1. NiRe on amorphous ZrO2: ML-r²SCAN (remark: a learned potential made the glass) unrelaxed work of separation 2.26 J/m²
2. Bi deposited on amorphous SiO2: ML-r²SCAN (remark: a learned potential made the glass) unrelaxed work of separation 0.04 J/m²
3. AgRh deposited on amorphous ZrO2: ML-r²SCAN (remark: a learned potential made the glass) unrelaxed work of separation 0.66 J/m²
4. Ta3Si on amorphous HfO2: ML-r²SCAN (remark: a learned potential made the glass) unrelaxed work of separation 2.64 J/m²
5. largely disordered HfNi on amorphous Al2O3: ML-r²SCAN (remark: a learned potential made the glass) unrelaxed work of separation 4.07 J/m²
6. W3Co on amorphous HfSiO4: ML-r²SCAN (remark: a learned potential made the glass) unrelaxed work of separation 1.80 J/m²
7. crystalline Ru3Ag deposited on amorphous ZrO2, with 4.5 interfacial O atoms per nm²: ML-r²SCAN (remark: a learned potential made the glass) unrelaxed work of separation 2.02 J/m²
8. Be3Pt deposited on amorphous ZrO2: ML-r²SCAN (remark: a learned potential made the glass) unrelaxed work of separation 3.50 J/m²
9. largely disordered Ti3Ag deposited on amorphous ZrO2: ML-r²SCAN (remark: a learned potential made the glass) unrelaxed work of separation 4.26 J/m²
10. NbAl deposited on amorphous HfO2: ML-r²SCAN (remark: a learned potential made the glass) unrelaxed work of separation 2.14 J/m²
11. Sb3Pd deposited on amorphous ZrO2: ML-r²SCAN (remark: a learned potential made the glass) unrelaxed work of separation 0.22 J/m²
12. Ga deposited on amorphous Al2O3, with 2 interfacial O atoms per nm²: ML-r²SCAN (remark: a learned potential made the glass) unrelaxed work of separation 1.55 J/m²
13. crystalline WIr on amorphous Al2O3 with 4.5 O/nm² between them: ML-r²SCAN (remark: a learned potential made the glass) unrelaxed work of separation 2.11 J/m²
14. largely disordered Zr3Lu deposited on amorphous Al2O3, with 7 interfacial O atoms per nm²: ML-r²SCAN (remark: a learned potential made the glass) unrelaxed work of separation 2.90 J/m²
15. crystalline WOs deposited on amorphous Al2O3, with 7 interfacial O atoms per nm²: ML-r²SCAN (remark: a learned potential made the glass) unrelaxed work of separation 1.54 J/m²
16. Ga3Y deposited on amorphous SiO2: ML-r²SCAN (remark: a learned potential made the glass) unrelaxed work of separation 0.95 J/m²
17. crystalline W3Ti deposited on amorphous Al2O3, with 2 interfacial O atoms per nm²: ML-r²SCAN (remark: a learned potential made the glass) unrelaxed work of separation 2.49 J/m²
18. largely disordered Tl deposited on amorphous HfO2, with 2 interfacial O atoms per nm²: ML-r²SCAN (remark: a learned potential made the glass) unrelaxed work of separation 1.64 J/m²
19. crystalline Nb3Mo deposited on amorphous SiO2: ML-r²SCAN (remark: a learned potential made the glass) unrelaxed work of separation 2.20 J/m²
20. crystalline SrWN2 deposited on amorphous ZrO2: ML-r²SCAN (remark: a learned potential made the glass) unrelaxed work of separation 2.42 J/m²
21. CaV on amorphous Al2O3: ML-r²SCAN (remark: a learned potential made the glass) unrelaxed work of separation 2.68 J/m²
22. largely disordered BeIr on amorphous ZrO2 with 4.5 O/nm² between them: ML-r²SCAN (remark: a learned potential made the glass) unrelaxed work of separation 3.84 J/m²
23. largely disordered HfNi deposited on amorphous HfO2: ML-r²SCAN (remark: a learned potential made the glass) unrelaxed work of separation 4.15 J/m²
24. crystalline W3FeN4 on amorphous HfO2: ML-r²SCAN (remark: a learned potential made the glass) unrelaxed work of separation 1.94 J/m²
25. Cu3Zn deposited on amorphous HfO2: ML-r²SCAN (remark: a learned potential made the glass) unrelaxed work of separation 1.15 J/m²
26. RuNi deposited on amorphous SiO2: ML-r²SCAN (remark: a learned potential made the glass) unrelaxed work of separation 0.75 J/m²
27. NiPd deposited on amorphous SiO2: ML-r²SCAN (remark: a learned potential made the glass) unrelaxed work of separation 0.53 J/m²
28. crystalline Ti3Ir deposited on amorphous SiO2: ML-r²SCAN (remark: a learned potential made the glass) unrelaxed work of separation 3.26 J/m²
29. Pt3Ni deposited on amorphous Al2O3, with 4.5 interfacial O atoms per nm²: ML-r²SCAN (remark: a learned potential made the glass) unrelaxed work of separation 1.77 J/m²
30. TiCr deposited on amorphous SiO2: ML-r²SCAN (remark: a learned potential made the glass) unrelaxed work of separation 2.88 J/m²
31. crystalline Mo3Sr deposited on amorphous HfO2, with 2 interfacial O atoms per nm²: ML-r²SCAN (remark: a learned potential made the glass) unrelaxed work of separation 3.02 J/m²
32. crystalline WZrC2 deposited on amorphous HfSiO4: ML-r²SCAN (remark: a learned potential made the glass) unrelaxed work of separation 1.26 J/m²